Estimates, from a fitted model

# ML-estimated Poisson ratio
Zr$_{1.6}$Sn$_{1.4}$Ni$_{2}$ is 0.30
CeB$_{5}$ClO$_{11}$ is 0.28
Hf$_{6}$SiGeN$_{4}$ is 0.25
Ti$_{3}$GaC$_{2}$ is 0.19
PtSe is 0.38
Ba$_{0.92}$Ni$_{4}$Ge$_{10.87}$Sn$_{1.13}$ is 0.29
Nd$_{6}$Sr$_{4}$Al$_{8}$S$_{25}$ is 0.27
Bi$_{0.15}$Sb$_{1.85}$Te$_{3}$ is 0.27
SrY$_{2}$Al$_{2}$O$_{7}$ is 0.24
VCoNi is 0.31
K$_{3}$ZnAgH$_{6}$ is 0.25
LuCoGe is 0.24
Rh$_{15}$Si$_{4}$ is 0.33
Zn$_{2}$TeS$_{5}$H$_{2}$ is 0.27
La$_{3}$Fe$_{5}$O$_{12}$ is 0.31
CeEuBe$_{13}$ is 0.15
V2AlSe [P63/mmc] is 0.24
B(BrO$_{3}$)$_{3}$ is 0.24
TaFe$_{1.97}$Ni$_{0.03}$ is 0.28
Lu2SbS is 0.26
YMo6Se8 is 0.28
ZnTiS0.3Ni1.7Sb2 is 0.28